Machine-learning estimates, not calculations

Formula	Functional	Remark	Work of separation [J/m²]
Fd-3m HfMo2(100) on Cmcm VB(010)	ML-predicted r2SCAN+rVV10	-	4.9
CuPd(110)–Ta-terminated ε-TaN-structured TaN(0001) interface	ML-predicted r2SCAN+rVV10	this method has passed no lab check, and failed one on pairs that react	5.16
cubic HfRu(110)/trigonal Sm2O2S(0001) interface	ML-predicted r2SCAN+rVV10	this method failed a lab check: work of separation	2.18
monoclinic Y2GeO5(20-1)/tetragonal ZnF2(110) interface	ML-predicted r2SCAN+rVV10	-	1.21